Learned estimates of DFT results for materials that may not exist:

When K$_{2}$NaNiPtF$_{8}$ (I4/mmm) is calculated with ML-r2SCAN+U, the density-of-states mass of conduction electrons is 8 m_0.